Crystal, Symmetry, Method, Refractive index n (λ = 589 nm)
K2CrNpS6, P21/c, ML-r²SCAN+rVV10 shifted to the HSE06 gap, 2.92